Properties predicted by machine learning for known or invented materials (not calculations).

Q: What does ML-HSE06 + spin-orbit coupling give for the GaAs/Si$_{0.9375}$Ge$_{0.03125}$Sn$_{0.03125}$ interface (substrate: Si$_{0.875}$Ge$_{0.125}$(001)) (remark: this method failed a lab check)?
A: The ΔE$_v$ (GaAs relative to Si$_{0.9375}$Ge$_{0.03125}$Sn$_{0.03125}$) is 0.36 eV.

Task: estimate the ML-r2SCAN+rVV10 with HSE06 band edges result for a tetragonal SeO$_2$ (100)/orthorhombic SiS$_2$ (010) heterostructure.
Answer: ΔE$_v$ (SeO$_2$ relative to SiS$_2$) -2.41 eV